- La6AgIn5 intermetallic (Cmmm): ML-r2SCAN estimated electronic band gap 0.00 eV
- Fm-3m PbF2(111) on P-3m1 ZrS2(0001): ML-r2SCAN+rVV10 with HSE06 band edges VBO (PbF2 − ZrS2) -0.44 eV
- gallium chromium molybdenum oxide Ga2CrMoO6 (C2/c): ML-r2SCAN+U electron band mass 5.2 m_0
- PrRhIn4 (Cmcm): ML-r2SCAN ρ(300 K) 25.1 μΩ-cm
- film of crystalline VRe on a-HfO2: ML-r2SCAN (remark: a learned potential made the glass) unrelaxed work of adhesion 3.05 J/m2
- YZn8Sn2 intermetallic (Pmm2): ML-r2SCAN ΔH_f -0.10 eV atom⁻¹
- Sc2GeO (P-4m2): ML-r2SCAN (remark: without LO-TO splitting) maximum zone-center phonon frequency (no LO-TO splitting) 440 cm⁻¹
- monolayer ZrS2 on an IrO2(110) electrode: ML-r2SCAN+rVV10 with HSE06 band edges (remark: this method failed a lab check) Schottky barrier Φ_n 0.86 eV
- iron phosphide FeP (Pnma): ML-r2SCAN ρ(300 K) 56 μΩ-cm
- In3Hg2Te2Ir (P-3m1), (01-11) surface plane: ML-RPBE CH3 adsorption energy using the revised PBE functional of Hammer, Hansen and Nørskov 0.84 eV
- LaOCl(001)–In(101) interface: ML-r2SCAN+rVV10 (remark: this method failed a lab check) work of interfacial separation per unit area 0.28 J/m2
- KLaCu2Sb2Br6 (Pmn21): ML-r2SCAN ΔH_f -1.17 eV atom⁻¹
- titanium molybdenum calcium nitride Ti3MoCa2N2 (R-3m): ML-r2SCAN ΔH_f -0.85 eV atom⁻¹
- magnesium manganese protactinium oxide MgMn2PaO6 (I-4): ML-r2SCAN+U estimated electronic band gap 0.49 eV
- PH9C5N2O8 (P21/c): ML-HSE06 estimated electronic band gap 4.40 eV
- Sr2Zn3Al intermetallic (Cm): ML-r2SCAN bulk modulus 40.3 GPa
- Zr3ZnSi9Rh7 (Pm): ML-r2SCAN elastic shear modulus 80 GPa
- AlCo3P4O16 (P3121), neutral vacancy on the oxygen sublattice (V_O), O-rich: ML-r2SCAN formation energy E_f 2.69 eV
- Bi (R-3m), dilute Mg solute: ML-r2SCAN+rVV10 solution energy E_sol (elemental solute reference) 0.38 eV
- Na9Lu3MnAl6S19 (Pc): ML-r2SCAN ΔH_f -1.60 eV atom⁻¹
- BiGeO2Br (P21/m), (20-1) surface plane: ML-r2SCAN+D4 valence band maximum below the vacuum level 5.91 eV
- melt-quenched amorphous Sc-B-O (cation ratio Sc:B = 50:50): ML-r2SCAN with HSE06's shift (remark: a learned potential made the glass; this method failed a lab check) estimated E_Tauc 5.93 eV
- Fm-3m InTe(100) on P-3m1 HoMg2Sb2(0001), fit 3: ML-r2SCAN+rVV10 with HSE06 band edges (remark: this method failed a lab check; 4f levels left out) Schottky barrier Φ_n 0.68 eV
- NiGeIrO6 (P-31c): ML-HSE06 estimated electronic band gap 1.18 eV